Approximate values: calculated results with some random noise added.

The short answer is that the approximate r2SCAN trap level E_t − E_v (+1/-1) for a defect pair of a P dopant on a C site and O at an interstitial site in 4H-SiC (remark: P_C–O_i(+1) is lower with its parts further apart) is about 1.29 eV.
As for Se migration by the vacancy mechanism in GaAs (F-43m, zinc-blende, on As's site, paired with a vacancy of As, charge -2), the energy at the top of the highest solute-atom jump with approximate HSE06 comes out at about 3.2 eV.
Note on the WTeSe/MoSeS vdW heterojunction: conduction-band edge of WTeSe above that of MoSeS with approximate r²SCAN+rVV10 with HSE06 band edges is 0.51 eV.
The approximate r²SCAN+rVV10 with HSE06 band edges prediction for the conduction-band edge of Pb₂O₃ above that of CdZnTe₂ of Pb₂O₃ (100) grown on CdZnTe₂ (100) [zincblende (110)] is -1.17 eV.
For β-Al₀.₇₅In₀.₂₅GaO₃/β-Al₁.₂₅In₀.₂₅Ga₀.₅O₃, strained to β-Ga₂O₃ (001) (remark: this method failed a lab check: barrier for holes), the valence-band edge of β-Al₀.₇₅In₀.₂₅GaO₃ above that of β-Al₁.₂₅In₀.₂₅Ga₀.₅O₃ expected from approximate dielectric-dependent hybrid + SOC is about 0.0 eV.
